Machine-learning estimates, not calculations

We ran surrogate r2SCAN+rVV10 on a Cmcm ZrSi2(010)/Pnma BaCu2S2(100) stack (remark: this method failed a lab check: work of separation) and found that its interfacial work of separation is 2.6 J/m^2. We ran surrogate r2SCAN+rVV10 on a Fm-3m HfB12(100)/Pnma Cd2GeAs4(001) stack (remark: this method failed a lab check: work of separation) and found that its interfacial work of separation is 1.8 J/m^2. When Pb(001) on a Ta-ended TaN(10−11) (tungsten carbide type) substrate is calculated with surrogate r2SCAN+rVV10 (remark: this method has passed no lab check, and failed one on pairs that react), the interfacial work of separation is 2.2 J/m^2. We ran surrogate r2SCAN+rVV10 on a Cmc2_1 MoP2(010)/F-43m ZnTe(110) stack (remark: this method failed a lab check: work of separation) and found that its interfacial work of separation is 0.5 J/m^2. When I41/amd CaCrO4(100) on P-3m1 SnS2(0001) is calculated with surrogate r2SCAN+rVV10, the interfacial work of separation is 0.3 J/m^2. When a Pbcn Mo2C(010)/Pcca BiGaO3(100) stack is calculated with surrogate r2SCAN+rVV10 (remark: this method failed a lab check: work of separation), the interfacial work of separation is 2.6 J/m^2. We ran surrogate r2SCAN+rVV10 on a Fm-3m LuN(100)/R-3m YOF(0001) stack and found that its interfacial work of separation is 0.9 J/m^2. We ran surrogate r2SCAN+rVV10 on a R-3m NaYS2(0001)/P-3m1 CaCd2As2(0001) stack and found that its interfacial work of separation is 0.5 J/m^2. We ran surrogate r2SCAN+rVV10 on a Pm-3m Mg3NF3(100)/P4mm PbTiO3(210) stack and found that its interfacial work of separation is 1.6 J/m^2. We ran surrogate r2SCAN+rVV10 on a P-3m1 Ag2F(10-10)/Fd-3m Ge(110) stack (remark: this method failed a lab check: work of separation) and found that its interfacial work of separation is 1.8 J/m^2. When a Pmmn CuTe(001)/Pm-3m Pd3Sn(100) stack is calculated with surrogate r2SCAN+rVV10, the interfacial work of separation is 1.7 J/m^2. We ran surrogate r2SCAN+rVV10 on a Fm-3m LaBi(100)/Pnma MoGe2(101) stack and found that its interfacial work of separation is 1.6 J/m^2.